Machine-learning estimates, not calculations

- cubic GeTe(110) deposited on orthorhombic Ba3P4(110): surrogate r2SCAN+rVV10 ideal work of separation 0.67 J/m2
- C2/m TaAs2(20-1) on Im-3m Mo(100): surrogate r2SCAN+rVV10 ideal work of separation 3.71 J/m2
- interface between Be(0001) and HfC(110): surrogate r2SCAN+rVV10 (remark: this method has passed no lab check, and failed one on pairs that react) ideal work of separation 3.92 J/m2
- R-3m PtCoO2(01-12) on P4/nmm AgLaOS(001): surrogate r2SCAN+rVV10 (remark: this method failed a lab check: work of separation) ideal work of separation 1.13 J/m2
- cubic SrTiO3(100) deposited on tetragonal Cs2HgO2(001): surrogate r2SCAN+rVV10 ideal work of separation 0.38 J/m2
- monoclinic AlNbO4(110) deposited on orthorhombic Au2O3(010): surrogate r2SCAN+rVV10 ideal work of separation 1.23 J/m2
- Fm-3m YN(100) on Fm-3m ZrO2(110): surrogate r2SCAN+rVV10 ideal work of separation 2.35 J/m2
- γ′-Cu3Al(001) deposited on monoclinic MgV2O6(001): surrogate r2SCAN+rVV10 (remark: this method failed a lab check: work of separation) ideal work of separation 0.96 J/m2
- cubic SrHg(100) deposited on body-centered tetragonal In(110): surrogate r2SCAN+rVV10 ideal work of separation 1.4 J/m2
- tetragonal SmSF(001) deposited on cubic Ge(110): surrogate r2SCAN+rVV10 ideal work of separation 0.79 J/m2
- interface between La(001) and VB(101): surrogate r2SCAN+rVV10 (remark: this method has passed no lab check, and failed one on pairs that react) ideal work of separation 2.8 J/m2
- P-3m1 CaZn2As2(0001) on P-3m1 CaZn2P2(0001): surrogate r2SCAN+rVV10 ideal work of separation 1.46 J/m2
- WC-type MoP(10-10) deposited on tetragonal HfO2(001): surrogate r2SCAN+rVV10 (remark: this method failed a lab check: work of separation) ideal work of separation 0.74 J/m2
- tetragonal CsAgO(110) deposited on tetragonal Cs2HgO2(001): surrogate r2SCAN+rVV10 ideal work of separation 0.31 J/m2
- trigonal MgCl2(0001) deposited on cubic LiCl(100): surrogate r2SCAN+rVV10 ideal work of separation 0.17 J/m2
- I4/mmm In(101) on P6/mmm BaAg5(0001): surrogate r2SCAN+rVV10 ideal work of separation 1.64 J/m2
- orthorhombic Sr2PdO3(001) deposited on cubic Rb2PbCl6(111): surrogate r2SCAN+rVV10 ideal work of separation 0.67 J/m2
- P4/mmm NbIr(101) on I-42m Cu2ZnGeSe4(101): surrogate r2SCAN+rVV10 (remark: this method failed a lab check: work of separation) ideal work of separation 2.37 J/m2
- monoclinic CuAl(001) deposited on hexagonal TaSi2(0001): surrogate r2SCAN+rVV10 ideal work of separation 3.29 J/m2
- cubic Sr3SnO(100) deposited on rhombohedral Bi2Te2Se(0001): surrogate r2SCAN+rVV10 (remark: this method failed a lab check: work of separation) ideal work of separation 1.1 J/m2
- cubic Nb3Pt(110) deposited on 1:2 ordered perovskite Ba3MgNb2O9(11-20): surrogate r2SCAN+rVV10 (remark: this method failed a lab check: work of separation) ideal work of separation 2.49 J/m2
- monoclinic Nb2Se(100) deposited on cubic CeO2(110): surrogate r2SCAN+rVV10 (remark: this method failed a lab check: work of separation) ideal work of separation 1.96 J/m2
- monoclinic BiO2(100) deposited on cubic Ba2MgWO6(111): surrogate r2SCAN+rVV10 ideal work of separation 1.52 J/m2
- hexagonal Hf5Si3(10-10) deposited on cubic RhSi(100): surrogate r2SCAN+rVV10 ideal work of separation 3.98 J/m2